Surrogate-model predictions

crystal & theory & remark & result \\
\hline
trigonal TiTe2(0001) with a monoclinic Ni3Sn4(001) overlayer & ML-predicted r2SCAN+rVV10 & - & work of interfacial separation 0.8 J m-2 \\
Al(001)/WB(110) & ML-predicted r2SCAN+rVV10 & this method has passed no lab check, and failed one on pairs that react & work of separation (WoS) 2.9 J m-2 \\
rhombohedral BaTiF6(10-10) with an orthorhombic antiperovskite Ba3GeO(010) overlayer & ML-predicted r2SCAN+rVV10 & - & work of interfacial separation 0.9 J m-2 \\
scheelite-type CaZnF4(112) with a trigonal Ag2F(01-11) overlayer & ML-predicted r2SCAN+rVV10 & this method failed a lab check: work of separation & work of interfacial separation 0.7 J m-2 \\
α-ThSiO4(100) with a cubic GeTe(111) overlayer & ML-predicted r2SCAN+rVV10 & - & work of interfacial separation 0.5 J m-2 \\
Pm-3m PrMg(100) on Fm-3m VN(100) & ML-predicted r2SCAN+rVV10 & - & work of interfacial separation 2.2 J m-2 \\
RuAl(110)/C-terminated Ti3AlC(001) & ML-predicted r2SCAN+rVV10 & this method has passed no lab check, and failed one on pairs that react & work of separation (WoS) 4.1 J m-2 \\
Pt(001)/TaSi2(10−11) & ML-predicted r2SCAN+rVV10 & this method has passed no lab check, and failed one on pairs that react & work of separation (WoS) 4.9 J m-2 \\
I4/m Nb5Se4(100) on Fm-3m KBr(100) & ML-predicted r2SCAN+rVV10 & this method failed a lab check: work of separation & work of interfacial separation 0.1 J m-2 \\
Pm-3m LaSn3(110) on Fm-3m LaTe(100) & ML-predicted r2SCAN+rVV10 & - & work of interfacial separation 1.1 J m-2 \\
cubic V3Sn(100) with a hexagonal Ti(0001) overlayer & ML-predicted r2SCAN+rVV10 & - & work of interfacial separation 4.3 J m-2 \\
Nb(110)/C-terminated Ti3AlC(001) & ML-predicted r2SCAN+rVV10 & this method has passed no lab check, and failed one on pairs that react & work of separation (WoS) 3.9 J m-2 \\
body-centered tetragonal In(001) with a rutile RuO2(101) overlayer & ML-predicted r2SCAN+rVV10 & - & work of interfacial separation 1.9 J m-2 \\
δ-Ni2Si(001) with a hexagonal Hf(10-11) overlayer & ML-predicted r2SCAN+rVV10 & - & work of interfacial separation 5.3 J m-2 \\
hexagonal Ti(0001) with a bcc K(111) overlayer & ML-predicted r2SCAN+rVV10 & - & work of interfacial separation 0.9 J m-2 \\
I4/mcm Co2B(211) on P63/mmc Tb(10-10) & ML-predicted r2SCAN+rVV10 & - & work of interfacial separation 4 J m-2 \\
cubic SnF3(100) with a tetragonal PdS(001) overlayer & ML-predicted r2SCAN+rVV10 & - & work of interfacial separation 0.5 J m-2 \\
P-3m1 MgI2(0001) on P63/mmc Li3P(10-10) & ML-predicted r2SCAN+rVV10 & - & work of interfacial separation 0.2 J m-2 \\
rhombohedral Sr3P2O8(0001) with a hexagonal Ta2GaC(0001) overlayer & ML-predicted r2SCAN+rVV10 & this method failed a lab check: work of separation & work of interfacial separation 0.5 J m-2 \\
trigonal CaMg2Bi2(0001) with a rhombohedral La4Ti3O12(0001) overlayer & ML-predicted r2SCAN+rVV10 & - & work of interfacial separation 1.1 J m-2 \\
hexagonal Co(0001) with a hexagonal NiSb(0001) overlayer & ML-predicted r2SCAN+rVV10 & - & work of interfacial separation 3.4 J m-2 \\
hexagonal Zr(0001) with a hexagonal Ho(10-10) overlayer & ML-predicted r2SCAN+rVV10 & - & work of interfacial separation 2.8 J m-2 \\
fluorite-type PtIn2(111) with a β′-TaRu(111) overlayer & ML-predicted r2SCAN+rVV10 & - & work of interfacial separation 3.7 J m-2 \\
columbite MgNb2O6(010) with a cubic MgAl2O4(110) overlayer & ML-predicted r2SCAN+rVV10 & - & work of interfacial separation 1.2 J m-2 \\